At the ML-r2SCAN level, glassy GeO₂-doped SiO₂ (4 mol% GeO₂) (remark: a learned potential made the glass) shows a static dielectric constant of 3.8. According to ML-r2SCAN, the (100) surface plane of Pd₃C₂ (space group C2/m) has a surface energy of 1.0 J/m2. According to ML-r2SCAN+rVV10, the Zr(101̄0)/ML GaTe junction has a unrelaxed work of separation of 4.3 J/m². According to ML-r2SCAN, Au₃PdMo₄Ni₂La₄ (space group P4mm) has a plasma frequency of 3.1 eV. According to ML-r2SCAN+rVV10, C₉H₁₀N₂OCr (space group P2₁/c) has an energy of formation of -0.1 eV/atom. At the ML-r2SCAN level, Co₃Pt/amorphous HfO₂, with 7 interfacial O atoms per nm² (remark: a learned potential made the glass) shows a unrelaxed work of separation of 2.5 J/m². According to ML-r2SCAN, IrRbSiH₆ (space group P3m1) has a mean electron mass of 0.7 m_e. According to ML-DD-RSH-CAM, antisite oxygen on the phosphorus sublattice in Sr₃BO₃P (space group P6₃/mmc) (remark: further charges may be stable) has a transition level above valence band (+1/0) of 2.1 eV. According to ML-r2SCAN, amorphous Co63Cr24Zr13 (remark: a learned potential made the glass; the modulus is about 15% above a fully relaxed glass's) has a Young's modulus of 130 GPa. According to ML-r2SCAN, the (211) surface of Mg3Cu18GePt5 (space group Pbam) has a work function of 4.6 eV. At the ML-r2SCAN level, the (100) surface plane of Ag₃InZn₇Nb (space group P222₁) shows a surface energy of 1.0 J/m2. At the ML-r2SCAN+rVV10 level, glassy La₀.₆₅Si₀.₂Zr₀.₁₅O₁.₂N₀.₃₂ (remark: a learned potential made the glass) shows a Young's modulus of 87 GPa. According to ML-r2SCAN+rVV10, glassy Pb₀.₄₅Zr₀.₂₉Mg₀.₂₆O₁.₁₆N₀.₀₉ (remark: a learned potential made the glass) has a Young's modulus of 58 GPa. At the ML-r2SCAN+rVV10 with HSE06 band edges level, the Nb₂CS₂/ML MoSSe (S side down) junction (remark: this method failed a lab check) shows an electron barrier of 1.2 eV. At the ML-r2SCAN+D3 level, amorphous Ge12Sb9As10Se69 (remark: a learned potential made the glass) shows an estimated gap without tail states of 1.7 eV. According to ML-r2SCAN, Cu₆Si₂PbSe₆S₃ (space group Cm) has a phonon-limited resistivity at 300 K of 81 μΩ cm. At the ML-HSE06 with spin–orbit coupling level, GaAs0.375P0.625/Al0.5Ga0.5As0.0625P0.9375 on GaAs(110) (remark: this method failed a lab check) shows a hole barrier from the first layer into the second of 0.4 eV. At the ML-r2SCAN level, the (010) surface plane of BiLu₃O₆ (space group C2/c) shows an ionization energy of 4.9 eV. At the ML-r2SCAN+U level, the (101̄4) surface plane of Ni₉Li₄O₁₁ (space group R3̄m) shows an ionization energy of 4.8 eV. At the ML-r2SCAN level, ZnBeS2 (space group R-3) shows a static permittivity of 8. At the ML-r2SCAN with HSE06's shift level, glassy Si₀.₆₁P₀.₃₉O₁.₂₉N₀.₆₁ (remark: a learned potential made the glass; this method failed a lab check) shows an estimated Tauc gap of 5.7 eV. According to ML-r2SCAN, the a-SiO₂/a-HfO₂ heterostructure with a ternary oxide interlayer of 50 cation% Gd and 50 cation% Ca (remark: a learned potential made the glass; this method failed a lab check; the HfO2 is largely crystalline) has a threshold shift of -0.70 V. At the ML-r2SCAN+U level, ZnCoSnO4 (space group Imma) shows an estimated band gap of 1.5 eV. At the ML-r2SCAN+rVV10 level, Tl₂TeZrS₄ (space group C2/c) (remark: without LO-TO splitting) shows a top optical phonon of 331 cm-1.